Estimates from a network trained on simulations for possibly hypothetical materials (not calculations):

* (10-11) Mg3Ge surface (No. 166): ML-r2SCAN+rVV10 work function Φ 3.6 eV